Estimated by a model fitted to DFT

With ML-predicted r2SCAN+rVV10, we obtain for R-3m RbNdO2(10-14) on P63mc CdSe(11-20) a work of separation W_sep of 0.64 J/m².
With ML-predicted r2SCAN+rVV10, we obtain for SrS(100) [Fm-3m] on top of AgTaF6(001) [P42/mcm] a work of separation W_sep of 0.91 J/m².
Calculations on YPd3(100) [Pm-3m] on top of PbTe(100) [Fm-3m] with ML-predicted r2SCAN+rVV10 (remark: this method failed a lab check: work of separation) yield a work of separation W_sep of 1.81 J/m².
Calculations on Pb(100) [Fm-3m] on top of TiAl3(101) [I4/mmm] with ML-predicted r2SCAN+rVV10 yield a work of separation W_sep of 1.81 J/m².
Calculations on I4/mmm OsAl2(001) on F-43m YNiBi(100) with ML-predicted r2SCAN+rVV10 yield a work of separation W_sep of 2.28 J/m².
Calculations on ScPd3(100) [Pm-3m] on top of Ni2In3(10-10) [P-3m1] with ML-predicted r2SCAN+rVV10 yield a work of separation W_sep of 2.79 J/m².
With ML-predicted r2SCAN+rVV10, we obtain for Na(110) [Im-3m] on top of Ta4AlC3(0001) [P63/mmc] a work of separation W_sep of 1.42 J/m².
Calculations on CuZn(110) on an YTaO4(010) (M′-fergusonite structure) substrate with ML-predicted r2SCAN+rVV10 (remark: this method failed a lab check: a work of adhesion's change between two substrates) yield a work of separation W_sep of 0.53 J/m².
With ML-predicted r2SCAN+rVV10, we obtain for HfSe3(001) [P21/m] on top of Si3Ge(112) [P-4m2] [diamond structure (110)] a work of separation W_sep of 1.53 J/m².
Calculations on CoPt(100) [P4/mmm] on top of NbTe4(100) [P4/mcc] with ML-predicted r2SCAN+rVV10 yield a work of separation W_sep of 1.85 J/m².
With ML-predicted r2SCAN+rVV10, we obtain for P-6m2 NbN(10-10) on Pbcn Rh2S3(001) (remark: this method failed a lab check: work of separation) a work of separation W_sep of 0.77 J/m².
With ML-predicted r2SCAN+rVV10, we obtain for Nb(110) on a WO3(−101) (monoclinic tungsten trioxide structure) substrate (remark: this method failed a lab check: a work of adhesion's change between two substrates) a work of separation W_sep of 1.88 J/m².
Calculations on RhSi(111) [P213] on top of Co2B(101) [I4/mcm] with ML-predicted r2SCAN+rVV10 yield a work of separation W_sep of 4.02 J/m².
Calculations on Hf(10-11) [P63/mmc] on top of Ga2O3(100) [C2/m] with ML-predicted r2SCAN+rVV10 (remark: this method failed a lab check: work of separation) yield a work of separation W_sep of 3.26 J/m².
With ML-predicted r2SCAN+rVV10, we obtain for In(001) [I4/mmm] on top of IrO2(100) [P42/mnm] a work of separation W_sep of 2.32 J/m².
With ML-predicted r2SCAN+rVV10, we obtain for Ac(111) [Fm-3m] on top of Zr5Si3(0001) [P63/mcm] a work of separation W_sep of 2.34 J/m².
Calculations on C(110) [Fd-3m] on top of Sr4As2O(001) [I4/mmm] with ML-predicted r2SCAN+rVV10 yield a work of separation W_sep of 1.21 J/m².
Calculations on ScPd3(110) [Pm-3m] on top of FeRh(100) [Pm-3m] with ML-predicted r2SCAN+rVV10 yield a work of separation W_sep of 3.71 J/m².
Calculations on Rh2P(110) [Fm-3m] on top of HgCdTe2(100) [P-4m2] [zincblende (110)] with ML-predicted r2SCAN+rVV10 (remark: this method failed a lab check: work of separation) yield a work of separation W_sep of 1.48 J/m².
Calculations on P-3m1 Li2CeP2(0001) on R-3m KPrO2(0001) with ML-predicted r2SCAN+rVV10 yield a work of separation W_sep of 0.48 J/m².
Calculations on Al(001) on ZnTiO3(0001) (ilmenite structure) with ML-predicted r2SCAN+rVV10 (remark: this method failed a lab check: a work of adhesion's change between two substrates) yield a work of separation W_sep of 1.06 J/m².
Calculations on In(101) [I4/mmm] on top of Ti2N(111) [P42/mnm] with ML-predicted r2SCAN+rVV10 yield a work of separation W_sep of 2.41 J/m².
Calculations on ScB12(100) [Fm-3m] on top of Cu(110) [Fm-3m] with ML-predicted r2SCAN+rVV10 yield a work of separation W_sep of 3.26 J/m².
With ML-predicted r2SCAN+rVV10, we obtain for AlB2(10-11) [P6/mmm] on top of GeO2(100) [P42/mnm] (remark: this method failed a lab check: work of separation) a work of separation W_sep of 1.42 J/m².